Neural-network predictions:

With ML-r2SCAN, we obtain for Al6Cu12Tc3C3O11 (space group P-3m1) a modulus of elasticity of 193 GPa.
With ML-HSE06, we obtain for C8H5FO4 (space group P2_1/m) an estimated direct gap E_g,dir with spin-orbit coupling included of 4.18 eV.